Estimated by a model fitted to DFT

Compound & Functional & Remark & Work of separation (WoS) [J m⁻²] \\
\hline
cubic ZrO2(111)/CsAgO(110) & estimated r²SCAN+rVV10 & - & 0.4 \\
Hf3Si2(100)/Fe3Al2Si4(010) & estimated r²SCAN+rVV10 & - & 3.8 \\
LaSn3(100)/Cu(100) & estimated r²SCAN+rVV10 & - & 2.2 \\
Pm-3m TiIr3(110) on P21/m Ir4Si5(001) & estimated r²SCAN+rVV10 & - & 5.2 \\
MgGeP2(110)/AgScO2(01-12) & estimated r²SCAN+rVV10 & - & 0.8 \\
ScRh3(110)/Na(100) & estimated r²SCAN+rVV10 & - & 1.6 \\
NdCd(110)/LuIr2(111) & estimated r²SCAN+rVV10 & - & 3.3 \\
LaNi2(100)/Mo5Ge3(100) & estimated r²SCAN+rVV10 & - & 2.6 \\
CaGeN2(110)/4H SiC(10-10) & estimated r²SCAN+rVV10 & - & 2.2 \\
NdCd(100)/CuRhO2(01-12) & estimated r²SCAN+rVV10 & this method failed a lab check: work of separation & 3.6 \\
RbAu(110)/InP(100) & estimated r²SCAN+rVV10 & - & 1.3 \\
Cmcm ZrSi2(001) on Immm Li2PdO2(001) & estimated r²SCAN+rVV10 & this method failed a lab check: work of separation & 1 \\
R-3m PtTe(0001) on Im-3m W(111) & estimated r²SCAN+rVV10 & - & 2.2 \\
Nb2AlC(0001)/SrPd2(100) & estimated r²SCAN+rVV10 & - & 3.4 \\
C2/c Cu6Sn5(001) on I4/mmm Mn3Ga(001) & estimated r²SCAN+rVV10 & - & 2.7 \\
Cu2SnTe3(101)/CaMoO4(112) & estimated r²SCAN+rVV10 & this method failed a lab check: work of separation & 0.5 \\